Surrogate-model predictions

[ML-estimated HSE06] monoclinic HfO2 (space group P21/c), interstitial N directly beside a single P atom replacing O (remark: shallow levels aren't counted): ε(+4/+2) referenced to the valence band edge = 2.25 eV